Machine-learning estimates, not calculations

crystal	space group	system	theory	result
C	#227	vanadium at an interstitial site adjacent to As at a substitutional site	surrogate HSE06	Eb for As_{C}• + vanadiumᵢ× ⇌ (As_{C}-vanadiumᵢ)• (positive = bound) 1.26 eV
monoclinic HfO2	P21/c	As on Hf's site next to Li on Hf's site	ML-estimated HSE06	binding energy for E_F pinned at the conduction band's bottom -1.35 eV
molybdenite (MoS2)	P63/mmc	complex of B substituting for Mo and a F atom occupying a S site	ML-HSE06	complex binding energy for total charge -1 1.56 eV
wurtzite BeO	-	one Re atom in place of a host Be atom and the Li_Be substitutional defect side by side	ML-HSE06	binding energy (positive if they attract) (Li_Be(-1) + Re_Be(0) → Li_Be–Re_Be(-1)) 0.27 eV
wurtzite GaN	P63mc	F substituting for N in the first coordination shell of P occupying one Ga site	ML-HSE06	energy gain upon F_N(0) + P_Ga(+2) → F_N–P_Ga(+2) 1.09 eV
SiGe, ordered as zinc blende (the real alloy is random)	-	Bi substituting for Si paired with a Mn atom at an interstitial site	surrogate HSE06	binding energy of the pair in charge state -1 0.47 eV
bulk hexagonal BN	-	1NN complex of N substituting for B with the Cd-on-B substitution	ML-predicted HSE06	defect-pair binding energy for Cd_B(0) + N_B(+1) → Cd_B–N_B(+1) 2.05 eV
anatase TiO2	I41/amd	silicon on the oxygen site beside calcium at a titanium site	surrogate HSE06	binding energy (Fermi level at mid-gap) 1.75 eV
monoclinic Ga2O3	-	W_Ga-V_Ga pair	ML-HSE06	binding energy, neutral complex from neutral partners 5.87 eV
Hf0.5Zr0.5O2 in hafnia's polar orthorhombic form, with Hf and Zr in alternate (001) planes	-	Mn at a Zr site paired with Sc in place of one Hf atom	surrogate HSE06	charge-conserving binding energy for Mn_Zr(+1) + Sc_Hf(-1) → Mn_Zr–Sc_Hf(0) 0.31 eV
wurtzite AlN	-	Fe replacing an Al atom next to a Mg_Al substitution	ML-estimated HSE06	energy gain upon Fe_Al(0) + Mg_Al(-1) → Fe_Al–Mg_Al(-1) 0.08 eV
4H-SiC	-	substitutional S on the C site next to In substituting for C	ML-HSE06	binding energy (positive if they attract) (between neutral defects) 1.8 eV